Q: What does ML-r²SCAN+U give for tetragonal K$_2$Zr$_4$AgPb$_8$O$_{24}$ (space group P4)?
A: The average sound speed v$_{avg}$ is 3.08 km s⁻¹.

Task: estimate the ML-r²SCAN shifted to the HSE06 gap result for monoclinic Cs$_3$(HSO$_4$)(SO$_4$) (space group P2$_1$/m).
Answer: direct optical absorption onset E$_{onset}$ at 10 μm⁻¹ 8.81 eV

Task: estimate the ML-DFT (r2SCAN) result for monoclinic Sc$_2$Ru$_{12}$P$_7$ (space group Pm).
Answer: DOS at E$_F$ 0.475 per eV per atom

Task: estimate the ML-r²SCAN+rVV10 result for triclinic Na$_2$TlRuCl$_6$ (space group P$\bar{1}$).
Answer: energy difference from the first conduction band to the next with the same spin 0.96 eV

Task: estimate the ML-r²SCAN+rVV10 with HSE06 band edges result for the PbZrO$_3$(001) (Pbam)/Y$_3$TaO$_7$(100) (C222$_1$) heterointerface.
Answer: conduction band offset ΔE$_c$ (positive if lower in Y$_3$TaO$_7$) -0.96 eV

Q: What does ML-DFT (r2SCAN) give for tetragonal Ni$_9$Zn$_2$Hf (space group P4/mmm)?
A: The electronic density of states at the Fermi level N(E$_F$) is 0.588 per eV per atom.

Task: estimate the ML-DFT (r2SCAN) result for cubic Y$_8$CoNi$_8$Bi$_7$ (space group F$\bar{4}$3m).
Answer: hole polaron binding energy 5.3 meV

Task: estimate the ML-DFT (r2SCAN) result for monoclinic ScMoP$_4$ (space group C2/m).
Answer: imaginary part of the interband dielectric function at 3 eV 16.7

Task: estimate the ML-r²SCAN+U+rVV10 result for triclinic Se$_4$IClO$_5$ (space group P$\bar{1}$).
Answer: predicted direct band gap 2.17 eV

Q: What does ML-DFT (r2SCAN) give for orthorhombic Y$_2$Pd$_5$Ga$_5$ (space group Pmmm)?
A: The S-wave velocity V$_S$ is 2.45 km s⁻¹.

Q: What does ML-hybrid DFT (HSE06) give for trigonal K$_2$Ca$_2$Ge$_2$O$_7$ (space group P$\bar{3}$1m)?
A: The predicted direct band gap is 5.59 eV.

Task: estimate the ML-hybrid DFT (HSE06) result for tetragonal LiGe$_2$BN$_4$ (space group I$\bar{4}$).
Answer: predicted direct band gap 4.79 eV